ML estimates for known or invented materials

[ML-r2SCAN+rVV10 with HSE06 band edges] ZrN(100) contact on AlInN2(010) [wurtzite (10-10)] (remark: this method failed a lab check): p-SBH = 1.97 eV
[ML-r2SCAN] Ba6Li3Nd3O22 (P21/c): total IR intensity = 12666 km/mol